Calculated results with some random noise added

With approximate HSE06, we obtain for the B_Ge-N_Ge complex in germanium a transition level above valence band (-3/-4) of 0.66 eV.
Calculations on substitutional Ca on the Al site and the Hf_Al substitutional defect on neighbouring sites in α-Al2O3 in R-3c with approximate HSE06 yield a transition level for +1/0 relative to the VBM of 0.49 eV.
With approximate HSE06, we obtain for the Al_Hf-Si_Hf complex in monoclinic HfO2 (remark: some electrons of Al_Hf–Si_Hf(-3) may be the host's own) a transition level above valence band (-1/-3) of 5.42 eV.
With approximate HSE06, we obtain for S on the C sublattice directly beside a vacancy on the C sublattice in 4H-SiC a +1/0 level, VBM-referenced of 2.03 eV.
With approximate HSE06, we obtain for Fe on Ga's site next to interstitial Ga in wurtzite GaN (remark: Fe_Ga–Ga_i(+2) has rearranged away from the named sites; Fe_Ga–Ga_i(+1) has rearranged away from the named sites) a ε(+2/+1) referenced to the valence band edge of 2.08 eV.
With approximate HSE06, we obtain for Mg in place of one Zr atom in monoclinic ZrO2 a 0/-2 level relative to the VBM of 1.27 eV.
Calculations on C on O's site next to Zn on Ga's site in beta-Ga2O3 in C2/m with approximate HSE06 yield a +3/0 level, VBM-referenced of 3.02 eV.
With approximate HSE06, we obtain for N occupying one O site and C on the Si sublattice side by side in alpha-quartz SiO2 (remark: C_Si–N_O(+2) has rearranged away from the named sites; the host may rearrange around C_Si–N_O(+1)) a E(+2/+1) − E_VBM of 1.06 eV.
With approximate HSE06, we obtain for substitutional B on the Mg sublattice in periclase (MgO) a transition level above valence band (+1/0) of 4.85 eV.
Calculations on the Ga-on-Hf substitution adjacent to W on the Hf sublattice in HfZrO4 in Pc (an ordered alloy) with approximate HSE06 (remark: a level of Ga_Hf–W_Hf may be missing) yield a (-1/-2) level measured from the valence band maximum of 5.3 eV.
With approximate HSE06, we obtain for N substituting for O in bixbyite Y2O3 a thermodynamic charge transition level (+2/0) from the valence band of 2.06 eV.
Calculations on the Si monovacancy directly beside an interstitial H atom in HfSiO4 in I41/amd with approximate HSE06 (remark: the host may rearrange around v_Si–H_i(+1); the host may rearrange around v_Si–H_i(0)) yield a thermodynamic charge transition level (+1/0) from the valence band of 2.02 eV.